# Surrogate-model predictions for possibly hypothetical materials

[ML-DFT (r2SCAN)] Ru3O4 (space group Fd-3m, no. 227): predicted energy gap = 0.00 eV
[ML-DFT (r2SCAN)] Mg2ZrO4 (space group P31): predicted energy gap = 4.57 eV
[ML-DFT (r2SCAN)] SrCoZn3 (space group C2/m, no. 12): predicted energy gap = 0.00 eV
[ML-DFT (r2SCAN)] RbKF2 (space group P2_1, no. 4): predicted energy gap = 6.47 eV
[ML-r2SCAN+rVV10] Ti4Zn3SnN8 (space group P-1, no. 2): predicted energy gap = 0.20 eV
[ML-DFT (r2SCAN)] Hf20Cu4Sb6P7 (space group R-3m, no. 166): predicted energy gap = 0.00 eV
[ML-r2SCAN+rVV10] Zn3Sn3P4 (space group P-42_1m, no. 113): predicted energy gap = 0.14 eV
[ML-r2SCAN+rVV10] BiAlCl6 (space group P2_1/c, no. 14): predicted energy gap = 4.15 eV
[ML-DFT (r2SCAN)] CrMn4Ru (space group P2_1, no. 4): predicted energy gap = 0.00 eV
[ML-DFT (r2SCAN)] Y2In3Ga2 (space group Cmmm, no. 65): predicted energy gap = 0.00 eV
[ML-r2SCAN+rVV10] C13H10Br2FNO (space group P-1, no. 2): predicted energy gap = 3.06 eV
[ML-DFT (r2SCAN)] MgNi5Al6 (space group Cmmm, no. 65): predicted energy gap = 0.00 eV
[ML-r2SCAN+rVV10] NiSe2Cl (space group C2/m, no. 12): predicted energy gap = 0.00 eV
[ML-r2SCAN+U] Mn5Pd6Pt3Rh2O26 (space group Pmc2_1, no. 26): predicted energy gap = 0.19 eV
[ML-DFT (r2SCAN)] Zr2Fe3Pd6Rh24 (space group Fm-3m, no. 225): predicted energy gap = 0.00 eV
[ML-r2SCAN+rVV10] Rb2Ac2TeSe3 (space group Pc, no. 7): predicted energy gap = 2.36 eV
[ML-DFT (r2SCAN)] Ag14CdSn (space group P-6m2, no. 187): predicted energy gap = 0.00 eV
[ML-DFT (r2SCAN)] Cu2MoTe4 (space group I-42m): predicted energy gap = 0.53 eV
[ML-r2SCAN+U+rVV10] Mg2BaO3 (space group C2/m): predicted energy gap = 3.27 eV
[ML-DFT (r2SCAN)] Nb3RhSe (space group Cmcm, no. 63): predicted energy gap = 0.00 eV
[ML-r2SCAN+rVV10] Cu2HgTeS2 (space group Cmc2_1, no. 36): predicted energy gap = 0.00 eV
[ML-DFT (PBEsol)] Sc3AlCu2O4 (space group Pnnm, no. 58): predicted energy gap = 0.00 eV
[ML-DFT (r2SCAN)] MnV3Co4Te16 (space group P2/m): predicted energy gap = 0.00 eV
[ML-DFT (r2SCAN)] TiRhP (space group Pnma, no. 62): predicted energy gap = 0.00 eV
[ML-r2SCAN+rVV10] La3CoTe (space group Pnma, no. 62): predicted energy gap = 0.00 eV
[ML-r2SCAN+rVV10] La5ZrPu6 (space group C2/m, no. 12): predicted energy gap = 0.00 eV
[ML-DFT (r2SCAN)] Sc5Ga2Ge (space group I4/mcm, no. 140): predicted energy gap = 0.00 eV
[ML-DFT (r2SCAN)] CaSn2F11 (space group Cmmm, no. 65): predicted energy gap = 2.02 eV
[ML-DFT (r2SCAN)] Ag2HgGeTe2S2 (space group C2): predicted energy gap = 0.39 eV
[ML-r2SCAN+rVV10] C8H4N2O2 (space group P2_1/c, no. 14): predicted energy gap = 2.51 eV
[ML-DFT (r2SCAN)] RuMgGa (space group Cmcm, no. 63): predicted energy gap = 0.00 eV
[ML-DFT (r2SCAN)] Zr2Cu7Al12 (space group P-6, no. 174): predicted energy gap = 0.00 eV